Predictions of a model fitted to DFT for real and hypothetical materials (not calculations)

AlIn2LiSb2Te2 (P-42_1m), interstitial H (H_i) by an ML model of the study of a defect (r2SCAN+rVV10, against HSE06's band edges) (remark: further charges may be stable) => defect's formation energy in mid-gap, under the growth that favours it 1.69 eV
Ti59W20P16Ta5 glass by ML-DFT (r2SCAN) (remark: a learned potential made the glass) => density 8.15 g/cm³
MnB12CP (Ima2) by ML-DFT (r2SCAN) => predicted band gap 0.74 eV
CoFeAl3La4O14 (C2/m) by ML-DFT (r2SCAN) => shear modulus 114 GPa
La0.88Zr0.12O0.8N0.51 glass by ML-r2SCAN+rVV10 (remark: a learned potential made the glass) => Young's modulus 72 GPa
KBiTi2O6 (I4mm) by ML-DFT (r2SCAN) => predicted band gap 2.99 eV
MgPb2O2Cl2 (C2/m) by ML-r2SCAN+rVV10 => bulk modulus 38.9 GPa
Al0.6875Ga0.3125P0.8125Sb0.1875/ZnSe interface, (110) orientation, at the in-plane lattice constant of GaAs by ML-HSE06 + spin-orbit coupling (remark: this method failed a lab check) => electron barrier from the first layer into the second -0.08 eV
Mg3Sr3Li7O3F13 (P4/nmm) by ML-r2SCAN, quasi-harmonic to first order => mean linear thermal expansion at 300 K by r2SCAN 22.6 10⁻⁶/K
P6/mmm TaB2(10-11) on P63/mmc YSF(0001) by ML-r2SCAN+rVV10 with HSE06 band edges (remark: this method failed a lab check) => electron barrier 0.89 eV
RuSr3O5 (Pcca) by ML-DFT (r2SCAN) => shear modulus 53 GPa
RhSn–InP(100) interface by ML-DFT (r2SCAN) => interface energy 0.77 J/m²
bilayer SrI2 by ML-r2SCAN+rVV10 (remark: this method failed a lab check) => work of separation 0.180 J/m²
FeSrC2 (Amm2), neutral Fe vacancy defect (VFe), Fe-rich conditions by ML-DFT (r2SCAN) => formation energy 1.16 eV
ZrBaAs2O8 (C2/m) by ML-DFT (r2SCAN) => electronic permittivity 3.09
Y6CdIr2S14 (P1) by ML-DFT (r2SCAN) => hole mass 2.90 m_e
TeO2-MgO-SiO2 glass (38 mol% MgO and 9 mol% SiO2, balance TeO2) by ML-r2SCAN+rVV10 (remark: a learned potential made the glass) => Young's modulus 60 GPa
(0 0 1)-oriented Sc4BC surface (P2/m) by ML-BEEF-vdW, on RPBE's structures => adsorption energy of OH by BEEF-vdW -2.82 eV
Fe3IrRh (Amm2), (001) surface by ML-RPBE => adsorption energy of N by RPBE -0.43 eV
(1 0 0)-oriented Au3Ni surface (P4/nmm) by ML-r2SCAN+D3 => work function 4.98 eV
Mo2Mg5N7 (P-1) by ML-DFT (r2SCAN) => electronic permittivity 6.70
C8H10K2N2Zn (C2/c) by ML-r2SCAN+rVV10 => formation energy -0.16 eV per atom
N65Al35 glass (ρ = 2.738 g/cm³) by ML-r2SCAN+rVV10 (remark: a learned potential made the glass) => formation energy -0.83 eV/atom
PbBa7O8 (R3m), neutral Pb vacancy defect (VPb), Pb-rich conditions by ML-DFT (r2SCAN) => formation energy 3.51 eV